compound & method & unrelaxed work of separation [J/m²] \\
\hline
PdBi$_2$/monolayer platinum ditelluride & ML-r²SCAN+rVV10 & 0.46 \\
monolayer SnO on Nb(100) & ML-r²SCAN+rVV10 & 2.25 \\